Estimated by a model fitted to DFT

I4/mmm Y2BiO2(103) on R-3m Sb(0001)
functional: ML-predicted r²SCAN+rVV10
W_sep: 0.59 J/m2

P6/mmm LaZn5(11-21) on Pm-3m LaMg(111)
functional: ML-predicted r²SCAN+rVV10
W_sep: 2.06 J/m2

rock-salt InTe(111)/α-CdP2(100) interface
functional: ML-predicted r²SCAN+rVV10
remark: this method failed a lab check: work of separation
W_sep: 0.67 J/m2

orthorhombic FeAl3Si2(001)/orthorhombic In4Se3(010) interface
functional: ML-predicted r²SCAN+rVV10
remark: this method failed a lab check: work of separation
W_sep: 1.01 J/m2

I4/mmm TiGa3(112) on Fd-3m YPt2(110)
functional: ML-predicted r²SCAN+rVV10
W_sep: 3.03 J/m2

orthorhombic CaAg(001)/cubic NaBr(100) interface
functional: ML-predicted r²SCAN+rVV10
remark: this method failed a lab check: work of separation
W_sep: 0.38 J/m2

Pbam Y4C5(010) on R-3m Sb(0001)
functional: ML-predicted r²SCAN+rVV10
W_sep: 1.3 J/m2

Mg(0001) on Sn-ended SrSnO3(010) (orthorhombic perovskite structure)
functional: ML-predicted r²SCAN+rVV10
remark: this method failed a lab check: a work of adhesion's change between two substrates
W_sep: 2.53 J/m2

cubic HfRu(110)/antiperovskite Sr3BiN(110) interface
functional: ML-predicted r²SCAN+rVV10
remark: this method failed a lab check: work of separation
W_sep: 1.03 J/m2

hexagonal Ru(0001)/orthorhombic Ag2BaSnS4(100) interface
functional: ML-predicted r²SCAN+rVV10
remark: this method failed a lab check: work of separation
W_sep: 2.3 J/m2

β-W(110)/monoclinic TiS3(001) interface
functional: ML-predicted r²SCAN+rVV10
remark: this method failed a lab check: work of separation
W_sep: 3.77 J/m2

hexagonal NbN(10-10)/hexagonal NbSe2(0001) interface
functional: ML-predicted r²SCAN+rVV10
W_sep: 0.64 J/m2

hexagonal TaS2(0001)/L12 NbIr3(100) interface
functional: ML-predicted r²SCAN+rVV10
W_sep: 2.87 J/m2

orthorhombic Sc2Se3(001)/cubic CdSe(110) interface
functional: ML-predicted r²SCAN+rVV10
W_sep: 0.45 J/m2

Pnma SrNbO3(100) on P-6m2 LiPd(10-10)
functional: ML-predicted r²SCAN+rVV10
W_sep: 2.61 J/m2

trigonal TiTe2(0001)/orthorhombic CuTe(001) interface
functional: ML-predicted r²SCAN+rVV10
W_sep: 0.27 J/m2